{"formula": "monoclinic LaScO2S", "sg": "P21/m", "xc": "ML-DFT-HSE06", "electronic permittivity": 4.66}
{"formula": "Sc5Ag", "sg": "P-3m1", "case": "(0001) surface", "xc": "ML-RPBE", "adsorption energy of H by RPBE [eV]": -0.94}